Surrogate-model predictions

Compound  Theory  Remark  Work of separation [J/m²]
P63/mmc Ti(0001) on R-3m RbSmO2(10-14)  ML-predicted r2SCAN+rVV10  this method failed a lab check: work of separation  1.7
P63/mmc Ti2GaC(0001) on P63/mmc PtSb(10-10)  ML-predicted r2SCAN+rVV10  -  3.37
R3m MoS2(0001) on Fm-3m PbTe(111)  ML-predicted r2SCAN+rVV10  -  0.28
R-3m Bi3Se4(0001) on Fdd2 Au2O3(110)  ML-predicted r2SCAN+rVV10  this method failed a lab check: work of separation  1.65
Fm-3m Ni(111) on Pnma ZrPtGe(100)  ML-predicted r2SCAN+rVV10  -  4.06
P4/mmm MnPd(110) on Pnma PtGe(011)  ML-predicted r2SCAN+rVV10  -  2.46
Pnma Cr3C2(001) on Pm-3m SrTiO3(110)  ML-predicted r2SCAN+rVV10  this method failed a lab check: work of separation  2.14
P63/mmc Co(10-11) on P3221 SiO2(01-11)  ML-predicted r2SCAN+rVV10  this method failed a lab check: work of separation  1.79
Pbcn V2C(110) on P63/mmc Hf(10-10)  ML-predicted r2SCAN+rVV10  -  4.67
Fm-3m Pb(100) on Fm-3m NaF(100)  ML-predicted r2SCAN+rVV10  this method failed a lab check: work of separation  0.24
C2/m CoGe(110) on Fm-3m Au(110)  ML-predicted r2SCAN+rVV10  -  2.51
Pnma GdAlO3(100) on F-43m ZnS(110)  ML-predicted r2SCAN+rVV10  -  1.52